Surrogate-model predictions

With ML-r²SCAN, we obtain for Ti2WRu5B2 (space group C2/m) a sunlight absorbed by an opaque piece of 43.1 %. With ML-r²SCAN, we obtain for CaYCu10 (space group Pmmm) a lowest plasma frequency of 4.29 eV. Calculations on Cl3Ga4 (space group R-3m) with ML-r²SCAN yield an interband ε2 (3 eV) of 7.36. Calculations on YMnIrGe2 (space group I-4m2) with ML-r²SCAN yield a reflectance (dip in reflectance) of 42.1 %.